# Learned estimates of DFT results for known or invented materials (not simulated directly)

a-La22.2Al11.7Zr5.1O61 by ML-DFT-r2SCAN (remark: a learned potential made the glass) → static relative permittivity ε_r 20.8